Estimates from a network trained on simulations for materials that may not exist (not calculations)

Formula  Functional  Remark  Electron barrier [eV]
6H-SiC(0001) contacted by HfAl₃  ML-r2SCAN with HSE06 band edges  this method failed a lab check  0.9
CoSn2 on GaAs(110)  ML-r2SCAN with HSE06 band edges  this method failed a lab check  0.7
LaRh2 on AlGaAs2(001)  ML-r2SCAN with HSE06 band edges  this method failed a lab check  0.7
InP(001) contacted by Ti₃Pt  ML-r2SCAN with HSE06 band edges  this method failed a lab check  0.3
AlGaN₂(0001) contacted by BeCu  ML-r2SCAN with HSE06 band edges  this method failed a lab check  1.2
InAlP₂(110) contacted by TaPd₃  ML-r2SCAN with HSE06 band edges  this method failed a lab check  1.1
AlGaAs₂(001) contacted by WGe₂  ML-r2SCAN with HSE06 band edges  this method failed a lab check  0.9
BeTe(001) contacted by Ta₂Si  ML-r2SCAN with HSE06 band edges  this method failed a lab check  1.9
PdGa on InP(001)  ML-r2SCAN with HSE06 band edges  this method failed a lab check  0.4
CdTe(001) contacted by VPd₃  ML-r2SCAN with HSE06 band edges  this method failed a lab check  0.5
GaN(101̄0) contacted by Ti₃Pt₅  ML-r2SCAN with HSE06 band edges  this method failed a lab check  0.7
YRh5 on AlN(0001)  ML-r2SCAN with HSE06 band edges  this method failed a lab check  3.0